Learned estimates of DFT results for possibly hypothetical materials (not simulated directly).

When La2W3O12 (space group P-421m) is calculated with ML-r2SCAN, the average linear thermal expansivity at room temperature is 4.1 ×10⁻⁶ K⁻¹.

When PtRu3Ti4Sc3O22 (space group P-1) is calculated with ML-r2SCAN (remark: without LO-TO splitting), the highest-frequency Γ mode without LO–TO splitting is 792 cm^-1.

We ran ML-r2SCAN+rVV10 with HSE06 band edges on As on Ti's site in Ca4TiAs4 (space group P-43n) (in the growth that favours it most) (remark: further charges may be stable) and found that its formation energy ΔEf with the Fermi level at the center of the bandgap is 1.59 eV.

We ran ML-HSE06 on Sr3LaScN4 (strontium lanthanum scandium nitride) (space group C2/c) and found that its ε∞ is 5.80.

When Li and Ti on each other's sites in Li7Ti4Ni3N8 (lithium titanium nickel nitride) (space group Ibam) (charge: 0) is calculated with ML-r2SCAN, the antisite pair formation energy (nearby sites) is 1.30 eV.

We ran ML-r2SCAN+rVV10 on R-3m Bi3Se4(0001) on R-3m RbHoS2(10-14) (remark: this method failed a lab check) and found that its work of separation W_sep is 0.32 J/m^2.

When intermetallic RhAuIn2 (space group P-3m1) is calculated with ML-r2SCAN, the E_form is -0.36 eV/atom.

We ran ML-r2SCAN on a dilute Au solute in Ru (space group P63/mmc) and found that its dissolution energy from the elemental solute is 1.45 eV.